Properties predicted by machine learning for known or invented materials.

At the ML-r2SCAN shifted to the HSE06 gap level, SrCuGe2O6 (space group C2/c, No. 15) shows a predicted onset above band gap of 0.072 eV.
At the ML-r2SCAN+rVV10 with HSE06 band edges level, VN(100) [Fm-3m] on CaCrO4(101) [I41/amd] (remark: this method failed a lab check) shows a hole barrier of 3.38 eV.
According to ML-r2SCAN+rVV10, amorphous Si67N24B9 at 2.463 g/cm³ (remark: a learned potential made the glass; the potential biases the coordination) has a mean coordination of 3.7.
At the ML-DFT (r2SCAN) level, Ba2LiPa3H4O12 (space group R3m, No. 160) shows an elastic constant (C13) of 51 GPa.
At the ML-DFT (r2SCAN) level, Sc8Rh7Te2 (space group Pmmm, No. 47) shows a net magnetic moment of 0.001 μB/atom.
According to ML-r2SCAN shifted to the HSE06 gap, Ac(CO3)(OH) (space group P212121, No. 19) has a refractive index at long wavelengths of 1.73.
At the ML-r2SCAN with spin–orbit coupling level, Ca2Bi2O2Te3 (space group C2/m, No. 12) shows a valence spin splitting of 0.00 meV.
At the ML-r2SCAN+U+rVV10 level, Ni3Co2O6 (space group C2/m) shows a density of 6.45 g/cm³.